A fitted model's guesses (not simulated directly)

Compound  Method  Remark  Ideal work of separation (W<sub>sep</sub>) [J m-2]
I-42m Cu2CdSiTe4(110) on Pnma GdAlO3(001)  ML-r2SCAN+rVV10  this method failed a lab check  0.75
Pm-3m YZn(100) on a R-3m RbLaS2(0001) substrate  ML-r2SCAN+rVV10  this method failed a lab check  0.21
tetragonal Sn(110)/SnSe(100) (Pnma)  ML-r2SCAN+rVV10  this method failed a lab check  0.47
trigonal Sc<sub>2</sub>C(0001)/ZnI<sub>2</sub>(0001) (P-3m1)  ML-r2SCAN+rVV10  this method failed a lab check  1.24
orthorhombic W<sub>2</sub>C(101)/triclinic Te<sub>3</sub>SeO<sub>8</sub>(001)  ML-r2SCAN+rVV10  this method failed a lab check  2.93
rock-salt NdTe(100)/rhombohedral Sb<sub>2</sub>Te<sub>3</sub>(0001)  ML-r2SCAN+rVV10  this method failed a lab check  0.71
γ-AgI(110)/loellingite FeAs<sub>2</sub>(010)  ML-r2SCAN+rVV10  this method failed a lab check  0.53
orthorhombic Si<sub>2</sub>N<sub>2</sub>O(100)/CsCl-type YbPd(110)  ML-r2SCAN+rVV10  this method failed a lab check  3.09
cubic ZnS(110)/trigonal BaZnO<sub>2</sub>(10-10)  ML-r2SCAN+rVV10  this method failed a lab check  1.21
c-BN(110)/orthorhombic Si<sub>2</sub>N<sub>2</sub>O(110), coincidence cell 2  ML-r2SCAN+rVV10  this method failed a lab check  1.51
tetragonal TiGa<sub>3</sub>(112)/orthorhombic CaSO<sub>4</sub>(001)  ML-r2SCAN+rVV10  this method failed a lab check  0.40
tetragonal Ta<sub>2</sub>Ni(110)/antifluorite Li<sub>2</sub>O(111), coincidence cell 2  ML-r2SCAN+rVV10  this method failed a lab check  1.49
tetragonal Cu<sub>2</sub>ZnGeSe<sub>4</sub>(001)/cubic InP(110), coincidence cell 2  ML-r2SCAN+rVV10  this method failed a lab check  0.60
hexagonal TaSi<sub>2</sub>(10-11)/orthorhombic GeAsSe(001)  ML-r2SCAN+rVV10  this method failed a lab check  0.85
cubic BaF<sub>2</sub>(110)/cubic ScNiBi(110)  ML-r2SCAN+rVV10  this method failed a lab check  0.90
P4/mbm Nb3Si2(110) on Pna21 MgGeN2(100)  ML-r2SCAN+rVV10  this method failed a lab check  2.90